Values estimated by a neural network (not first-principles results).

Zr₃Nb₂B₆ in Cmmm by ML-r²SCAN → cell volume per atom 11.9 Å3/atom
ordered Mg₀.₂₅Zn₀.₂₅Hg₀.₅Se in P4̄m2 by ML-r²SCAN → cell volume per atom 27.0 Å3/atom